Q: What does ML-HSE06+SOC give for In0.625Al0.25Ga0.125As/In0.4375Ga0.5625As0.75P0.25 on InP(001) (remark: this method failed a lab check)?
A: The Ev(In0.625Al0.25Ga0.125As) - Ev(In0.4375Ga0.5625As0.75P0.25) is -0.08 eV.

Task: estimate the ML-HSE06+SOC result for Si/Si0.375Ge0.625 on GaAs(001) (remark: this method failed a lab check).
Answer: Ev(Si) - Ev(Si0.375Ge0.625) -0.32 eV

Q: What does ML-HSE06+SOC give for In0.4375Ga0.5625As/In0.75Al0.1875Ga0.0625As0.75Sb0.25 on GaP(110) (remark: this method failed a lab check)?
A: The Ev(In0.4375Ga0.5625As) - Ev(In0.75Al0.1875Ga0.0625As0.75Sb0.25) is -0.40 eV.

Q: What does ML-HSE06+SOC give for the Hg0.3125Zn0.375Cd0.3125S/Ge heterojunction on a (001) In0.1875Al0.0625Ga0.75As substrate (remark: this method failed a lab check)?
A: The Ev(Hg0.3125Zn0.375Cd0.3125S) - Ev(Ge) is -1.57 eV.

Q: What does ML-HSE06+SOC give for the InSb/In0.6875Al0.3125As0.5Sb0.5 heterojunction on a (110) In0.375Al0.625Sb substrate (remark: this method failed a lab check)?
A: The Ev(InSb) - Ev(In0.6875Al0.3125As0.5Sb0.5) is 0.53 eV.

Task: estimate the ML-HSE06+SOC result for the CdSe/AlAsSb (Sb content 75%) heterojunction on a (001) In0.25Al0.75Sb substrate (remark: this method failed a lab check).
Answer: Ev(CdSe) - Ev(AlAs0.25Sb0.75) -1.01 eV

Q: What does ML-HSE06+SOC give for the Mg0.125Cd0.1875Zn0.6875O/MgZnO (Mg content 37.5%) heterojunction on a (0001) GaN substrate (remark: this method failed a lab check)?
A: The Ev(Mg0.125Cd0.1875Zn0.6875O) - Ev(Mg0.375Zn0.625O) is 0.29 eV.

Task: estimate the ML-HSE06+SOC result for the InGaP (In content 25%)/HgZnSe (Hg content 31.25%) heterojunction on a (001) InP substrate (remark: this method failed a lab check).
Answer: Ev(In0.25Ga0.75P) - Ev(Hg0.3125Zn0.6875Se) 0.35 eV